Ga₅SnSb₃Te in P1 by ML-r²SCAN (remark: without LO-TO splitting) -> ω_max(Γ) 236 1/cm
Cd9As3I6BrCl2 in P21 by ML-r2SCAN+rVV10 (remark: without LO-TO splitting) -> ω_max(Γ) 259 1/cm
Ba₃Ga₂Pb₅Se₇S₄ in C2/m by ML-r2SCAN+rVV10 (remark: without LO-TO splitting) -> ω_max(Γ) 337 1/cm
Ba4SiP4 in P42/nmc by ML-r2SCAN+rVV10 (remark: without LO-TO splitting) -> ω_max(Γ) 427 1/cm
BeIn₄As₄Se in Pnma by ML-r2SCAN+rVV10 (remark: without LO-TO splitting) -> ω_max(Γ) 559 1/cm
KCuN₃ in P1 by ML-HSE (remark: without LO-TO splitting) -> ω_max(Γ) 2090 1/cm
magnesium metasilicate in Pmma by ML-HSE (remark: without LO-TO splitting) -> ω_max(Γ) 1136 1/cm
BaCo6O11 in P63/mmc by ML-r2SCAN+U (remark: without LO-TO splitting) -> ω_max(Γ) 735 1/cm
LiSnSO₆ in C2/c by ML-r²SCAN (remark: without LO-TO splitting) -> ω_max(Γ) 1022 1/cm
YCuCo in P6̄2m by ML-r²SCAN (remark: without LO-TO splitting) -> ω_max(Γ) 229 1/cm
TaSbO₇ in P2₁/c by ML-r2SCAN+rVV10 (remark: without LO-TO splitting) -> ω_max(Γ) 1020 1/cm
YbY2HfSe6 in Cmmm by ML-r2SCAN+rVV10 (remark: without LO-TO splitting) -> ω_max(Γ) 232 1/cm
ThZr₂O₆ in P6̄2m by ML-r²SCAN (remark: without LO-TO splitting) -> ω_max(Γ) 668 1/cm
Sr₂CrSbO₆ in P1̄ by ML-r2SCAN+U (remark: without LO-TO splitting) -> ω_max(Γ) 787 1/cm
Ba₂Sr₆Cr₃RuO₁₆ in P6₃ by ML-r2SCAN+U (remark: without LO-TO splitting) -> ω_max(Γ) 793 1/cm
BaCaCoF₇ in P2/c by ML-r2SCAN+U (remark: without LO-TO splitting) -> ω_max(Γ) 569 1/cm
EuTa₂AlO₄F₇ in P1̄ by ML-r²SCAN (remark: without LO-TO splitting) -> ω_max(Γ) 897 1/cm
CaMn(SeO₄)₂ in R3̄ by ML-r2SCAN+U (remark: without LO-TO splitting) -> ω_max(Γ) 885 1/cm
K6Rb2Co3O8 in Cmc21 by ML-r2SCAN0 (remark: without LO-TO splitting) -> ω_max(Γ) 738 1/cm
Mg₂RhF₇ in P2₁/c by ML-r²SCAN (remark: without LO-TO splitting) -> ω_max(Γ) 615 1/cm
Ti2CoGa3 in P63/mmc by ML-r²SCAN (remark: without LO-TO splitting) -> ω_max(Γ) 310 1/cm
KGa(SeO₄)₂ in C2/m by ML-HSE (remark: without LO-TO splitting) -> ω_max(Γ) 1011 1/cm
Be₄MnO₅ in Cmc2₁ by ML-r2SCAN+U (remark: without LO-TO splitting) -> ω_max(Γ) 889 1/cm
ScTi₆Cu₂Te₁₃ in I4̄2m by ML-r2SCAN+rVV10 (remark: without LO-TO splitting) -> ω_max(Γ) 270 1/cm
Ba2MgSbAs in P-1 by ML-r2SCAN+rVV10 (remark: without LO-TO splitting) -> ω_max(Γ) 257 1/cm
LiInRh₄O₈ in F4̄3m by ML-r²SCAN (remark: without LO-TO splitting) -> ω_max(Γ) 626 1/cm
TaMn₂Pt₉ in P4/mmm by ML-r²SCAN (remark: without LO-TO splitting) -> ω_max(Γ) 213 1/cm
Ga₃TeS₂ in P1̄ by ML-r2SCAN+rVV10 (remark: without LO-TO splitting) -> ω_max(Γ) 366 1/cm
Sc8Sn4Br7F in R-3m by ML-r2SCAN+rVV10 (remark: without LO-TO splitting) -> ω_max(Γ) 329 1/cm
BeHfO₃ in Pnma by ML-PBE0 (remark: without LO-TO splitting) -> ω_max(Γ) 941 1/cm
palladium aluminate in I4̄2d by ML-r²SCAN (remark: without LO-TO splitting) -> ω_max(Γ) 870 1/cm
Sr₄Mg₁₄MnCoO₂₁ in P1̄ by ML-r2SCAN+U (remark: without LO-TO splitting) -> ω_max(Γ) 673 1/cm